{"compound": "PdS2", "space_group": "R3m", "system": "at 300 K", "method": "ML-r2SCAN+rVV10", "phonon frequency below which 50% of the heat is carried [1/cm]": 76.7}
{"compound": "Y₂GaInS₅", "space_group": "Cmc2₁, No. 36", "method": "ML-r2SCAN + SOC", "energy separation of the spin-split conduction bands [meV]": 0.1}
{"compound": "La₉Ti₃Te₆Ir₂N₄", "space_group": "P4mm, No. 99", "method": "ML-DFT-r2SCAN", "reflectivity (633 nm) [%]": 31.0}
{"compound": "Im-3m Li(110) on P63/mmc SrAgP(10-10)", "method": "ML-r2SCAN+rVV10", "interface dipole [eV]": -0.13}
{"compound": "Al₃AcV₁₂", "space_group": "Cm, No. 8", "method": "ML-DFT-r2SCAN", "single-crystal elastic constant C11 [GPa]": 186}
{"compound": "Cr₂Ca₆Na₂SiO₁₄F₈", "space_group": "I4₁/amd, No. 141", "method": "ML-DFT-r2SCAN", "single-crystal elastic constant C44 [GPa]": 33.6}
{"compound": "Rh₆RuMn₂", "space_group": "P1̄, No. 2", "method": "ML-DFT-r2SCAN", "worst-axis resistivity scaling figure of merit ρ0 × λ [×10⁻¹⁶ Ω m²]": 17.9}
{"compound": "Sr2Au2Cu3Ga", "space_group": "Cm", "method": "ML-DFT-r2SCAN", "lowest plasmon energy ħω_pl [eV]": 9.8}
{"compound": "TiMo2N4", "space_group": "C2/m", "method": "ML-DFT-r2SCAN", "Debye temperature (ΘD) [K]": 742}
{"compound": "Sn₂NaCs₃Cl₈", "space_group": "P3̄m1, No. 164", "method": "ML-r2SCAN+rVV10", "effective mass of holes in the a–b plane [m0]": 2.27}
{"compound": "Ni₂Ca₃Si₇", "space_group": "Cmmm, No. 65", "method": "ML-DFT-r2SCAN", "C_abs/V of a small sphere in water (700–1350 nm) [μm²/μm³]": 5.70}
{"compound": "Ag₃S₂O₇", "space_group": "P1̄, No. 2", "system": "N-on-O substitution (N_{O})", "method": "ML-r2SCAN, against HSE06's band edges", "ionisation energy of the defect's deepest level with respect to the closer band edge [eV]": 1.46}